compound & theory & remark & metal gate effective work function [eV] \\
\hline
crystalline PtTa on a-HfO$_2$ & ML-r²SCAN & a learned potential made the glass; this method failed a lab check & 4.2 \\
Al$_3$W on a-SiO$_2$ & ML-r²SCAN & a learned potential made the glass; this method failed a lab check & 4.0 \\
Ca$_3$Hf on a-HfO$_2$ & ML-r²SCAN & a learned potential made the glass; this method failed a lab check & 3.2 \\
crystalline Al$_3$W on a-ZrO$_2$ & ML-r²SCAN & a learned potential made the glass; this method failed a lab check & 3.7 \\
crystalline OsC on a-ZrO$_2$ & ML-r²SCAN & a learned potential made the glass; this method failed a lab check & 4.5 \\
NbTa on a-Al$_2$O$_3$ & ML-r²SCAN & a learned potential made the glass; this method failed a lab check & 3.9 \\
Ta$_3$Pt on a-SiO$_2$ & ML-r²SCAN & a learned potential made the glass; this method failed a lab check & 4.1 \\
Lu$_3$Ca on a-ZrO$_2$, interfacial oxygen 4.5 nm⁻² & ML-r²SCAN & a learned potential made the glass; this method failed a lab check & 3.5 \\
La3Fe on amorphous HfO2 & ML-r²SCAN & a learned potential made the glass; this method failed a lab check & 3.3 \\
crystalline Os on a-ZrO$_2$ & ML-r²SCAN & a learned potential made the glass; this method failed a lab check & 4.6 \\
SbTa on a-ZrO$_2$, interfacial oxygen 7 nm⁻² & ML-r²SCAN & a learned potential made the glass; this method failed a lab check & 4.5 \\
Cu$_3$Pd on a-ZrO$_2$ & ML-r²SCAN & a learned potential made the glass; this method failed a lab check & 4.3 \\
crystalline TiAlN$_2$ on a-HfSiO$_4$, interfacial oxygen 7 nm⁻² & ML-r²SCAN & a learned potential made the glass; this method failed a lab check & 6.0 \\
Mo3W on amorphous SiO2 & ML-r²SCAN & a learned potential made the glass; this method failed a lab check & 4.0 \\
Ga$_3$Bi on a-Al$_2$O$_3$ & ML-r²SCAN & a learned potential made the glass; this method failed a lab check & 4.0 \\
crystalline Mo$_3$HfN$_4$ on a-HfSiO$_4$ & ML-r²SCAN & a learned potential made the glass; this method failed a lab check & 4.0 \\
Ti$_3$Mo on a-SiO$_2$ & ML-r²SCAN & a learned potential made the glass; this method failed a lab check & 3.8 \\
crystalline Mo$_3$TiC$_4$ on a-HfO$_2$ & ML-r²SCAN & a learned potential made the glass; this method failed a lab check & 4.4 \\
MoMn on a-Al$_2$O$_3$ & ML-r²SCAN & a learned potential made the glass; this method failed a lab check & 4.0 \\
Mo$_3$Ga on a-SiO$_2$ & ML-r²SCAN & a learned potential made the glass; this method failed a lab check & 4.2 \\
largely disordered Cd$_3$Pb on a-HfO$_2$ & ML-r²SCAN & a learned potential made the glass; this method failed a lab check & 4.0 \\
crystalline Nb$_3$YC$_4$ on a-Al$_2$O$_3$ & ML-r²SCAN & a learned potential made the glass; this method failed a lab check & 3.8 \\
Nb$_3$Mo on a-HfO$_2$, interfacial oxygen 4.5 nm⁻² & ML-r²SCAN & a learned potential made the glass; this method failed a lab check & 4.0 \\
BaCo on a-Al$_2$O$_3$ & ML-r²SCAN & a learned potential made the glass; this method failed a lab check & 3.2 \\